Task: estimate the ML-r2SCAN result for a neutral Pd vacancy in LiPd4O5 (space group Pmmm) (Pd-rich).
Answer: energy of formation 1.45 eV